These calculated values have been blurred a little, so none is exact

When the carbon–titanium complex (CO–TiHf) in monoclinic hafnia in #14 is calculated with approximate HSE06, the pairing energy (energy released on pairing) for C_{O}^{+4} + Ti_{Hf}^{0} ⇌ (C_{O}–Ti_{Hf})^{+4} is 0.62 eV.